Estimated by a model fitted to DFT

Pa-3 MgTe2(100) on P21/c LaVO4(001)
functional: ML-predicted r2SCAN+rVV10
work of separation: 0.6 J m⁻²

NdMg2(100)/indium phosphide (100) interface
functional: ML-predicted r2SCAN+rVV10
remark: this method failed a lab check: work of separation
work of separation: 2.8 J m⁻²

palladium(001)–Al2SiO5(001) interface
functional: ML-predicted r2SCAN+rVV10
remark: this method failed a lab check: a work of adhesion's change between two substrates
work of separation: 1 J m⁻²

LaPb3(110)/zirconium(0001) interface
functional: ML-predicted r2SCAN+rVV10
work of separation: 2.3 J m⁻²

tantalum arsenide (101)/cubic cadmium selenide (110) interface
functional: ML-predicted r2SCAN+rVV10
remark: this method failed a lab check: work of separation
work of separation: 1.6 J m⁻²

Fm-3m Ni(100) on C2/m CoGe(110)
functional: ML-predicted r2SCAN+rVV10
work of separation: 3.8 J m⁻²

P63/mcm Zr5Si3(10-10) on Im-3m Na(100)
functional: ML-predicted r2SCAN+rVV10
work of separation: 1.2 J m⁻²

LaMg2(100)/ruthenium(10-10) interface
functional: ML-predicted r2SCAN+rVV10
work of separation: 3.5 J m⁻²

strontium(001)–N-terminated Ti3AlN(001) interface
functional: ML-predicted r2SCAN+rVV10
remark: this method has passed no lab check, and failed one on pairs that react
work of separation: 1.1 J m⁻²

strontium(001)–TaN-terminated ε-TaN-type tantalum nitride (11−21) interface
functional: ML-predicted r2SCAN+rVV10
remark: this method has passed no lab check, and failed one on pairs that react
work of separation: 1.9 J m⁻²

AuZn(100)/lithium sulfide (110) interface
functional: ML-predicted r2SCAN+rVV10
remark: this method failed a lab check: work of separation
work of separation: 1 J m⁻²

TiRu(100)/barium zincate (01-12) interface
functional: ML-predicted r2SCAN+rVV10
remark: this method failed a lab check: work of separation
work of separation: 2.6 J m⁻²

magnesium(0001)–scandium disilicate (110) interface
functional: ML-predicted r2SCAN+rVV10
remark: this method failed a lab check: a work of adhesion's change between two substrates
work of separation: 0.6 J m⁻²

hexagonal niobium nitride (10-10)/YIr2(111) interface
functional: ML-predicted r2SCAN+rVV10
work of separation: 2.8 J m⁻²

Im-3m W(110) on Pm-3m HoHg(100)
functional: ML-predicted r2SCAN+rVV10
work of separation: 3.4 J m⁻²

Fd-3m YPt2(100) on P-3m1 Sc2C(10-10)
functional: ML-predicted r2SCAN+rVV10
work of separation: 3.4 J m⁻²